Predictions of a model fitted to DFT for real and hypothetical materials

Ca2ScAlSe5 (Cmc2_1) by ML-r²SCAN → predicted band gap E_g 1.95 eV
Rh(001) on top of RuSi(110) by ML-r2SCAN+rVV10 (remark: this method failed a lab check) → reversible work per unit area to separate the interface into two free surfaces 4.90 J m-2
monolayer SnO on NbS2 by ML-r2SCAN+rVV10 → rigid work of separation 0.30 J m-2
(100) Ca6Fe7O16 surface (I-43d) by ML-RPBE → E_ads of OH (RPBE) -0.64 eV
C13H13YKN2O3S (P-1) by ML-r2SCAN+rVV10 → shear modulus μ 6.8 GPa
CsMg5ZnAl5Te14 (P1) by ML-HSE → predicted band gap E_g 2.87 eV
stack of two YSe3 monolayers by ML-r2SCAN+rVV10 (remark: this method failed a lab check) → energy per unit area required to separate the layers 0.372 J m-2
Cu2Fe3Zr(AsO4)6 (Fmm2) by ML-r2SCAN+U → bulk modulus B_0 135 GPa
Sn3SbTe4Se3 (R3) by ML-r2SCAN+rVV10 → bulk modulus B_0 30.4 GPa
amorphous Ge8Te8S59Se25 by ML-r2SCAN+D3 (remark: a learned potential made the glass) → energy of formation 0.02 eV/atom
P42/mnm Bi2MgO6(110) on Pnma CaTiO3(100) by ML-r2SCAN+rVV10 with HSE06 band edges → valence band lineup (film measured from the substrate) -0.14 eV
orthorhombic SiSe2(100) grown on hexagonal MnSb(10-10) by ML-r2SCAN+rVV10 (remark: this method failed a lab check) → work per unit area to separate the interface into two free surfaces 0.19 J m-2
cubic GaAs(110) grown on fluorite ThO2(110), fit 3 by ML-r2SCAN+rVV10 (remark: this method failed a lab check) → work per unit area to separate the interface into two free surfaces 1.25 J m-2
CsLiW3O10 (Pnma), lithium diffusion via vacancies, ion charge: 1, path: the easiest by ML-HSE06 on a learned potential's paths → E_m 1.26 eV
(100) ThFe4Zn8 surface (I4/mmm) by ML-RPBE → DFT (RPBE) adsorption energy for O* -1.54 eV
single-layer MoS2 in contact with 1T-TaS2 by ML-r2SCAN+rVV10 with HSE06 band edges (remark: this method failed a lab check) → electron barrier height 1.06 eV
MgTcTe3Br13 (P21) by ML-r2SCAN+rVV10 → shear modulus μ 6.2 GPa
Re(0001) on top of YAlO3(100) by ML-r2SCAN+rVV10 with HSE06 band edges → electron barrier height 3.21 eV
amorphous Zn0.77Mg0.12La0.11O0.876N0.119 by ML-r2SCAN with HSE06's shift (remark: a learned potential made the glass; this method failed a lab check) → predicted optical band gap (Tauc) 2.52 eV
CuRhGa4 (P4/mmm) by ML-r²SCAN → shear modulus μ 29.5 GPa
single-layer arsenene in contact with Au(100) by ML-r2SCAN+rVV10 with HSE06 band edges (remark: this method failed a lab check) → electron barrier height 0.73 eV
MnCo7 (Im-3m) by ML-r2SCAN, quasi-harmonic to first order → direction-averaged linear expansion coefficient α_L(300 K) computed with the r2SCAN functional 9.6 ppm/°C
BaTi0.25Zr0.75O3/Ag0.5K0.5NbO3 interface grown on BiAl0.25Sc0.75O3(001) by an ML model of a dielectric-dependent hybrid with spin–orbit coupling (remark: this method failed a lab check) → valence band lineup (first layer measured from the second layer) -0.62 eV
(10-2) NaAlSn5 surface (P2_1), from the bulk band edges by ML-r²SCAN → E_vac − E_VBM 4.26 eV
Cs2Ni3Pb8Se4S14 (P1) by ML-r2SCAN+rVV10 (remark: without LO-TO splitting) → highest Γ-point phonon frequency 385 cm⁻¹
R-3m Sb2Te3(0001) on Cccm SrGa2Te4(010) by ML-r2SCAN+rVV10 (remark: this method failed a lab check) → work per unit area to separate the interface into two free surfaces 0.31 J m-2
CuAu(101) on top of La2O3(0001) by ML-r2SCAN+rVV10 with HSE06 band edges → electron barrier height 2.65 eV
(110) Bi3Co3O11 surface (Pn-3) by ML-r²SCAN → specific surface energy 1.00 J m-2
CuAlBPN4 (I-4) by ML-DD-r2SCANH with spin-orbit coupling → predicted band gap E_g 4.03 eV
SnSe (Fm-3m), Se and Sn on each other's sites, charge: 0 by ML-r2SCAN+rVV10 → close anti-site pair energy 2.17 eV
amorphous ZrO2 with a crystalline TiVN2 overlayer, with 7 interfacial O atoms per nm² by ML-r²SCAN (remark: a learned potential made the glass) → unrelaxed work of adhesion 4.22 J m-2
amorphous Ca0.6Zr0.4O1.4 on AlGaAs2 by ML-r2SCAN with hybrid band edges (remark: a learned potential made the glass; this method failed a lab check) → electron tunneling barrier 1.14 eV